Predictions of a model fitted to DFT for materials that may not exist.

ML-r²SCAN run on B₃FeGaMo₂ (Cmcm, orthorhombic) finished: E_form = -0.34 eV atom⁻¹
ML-r²SCAN+U run on MgO₁₀Si₄Sr (P4/ncc, tetragonal) finished: estimated bandgap energy = 5.18 eV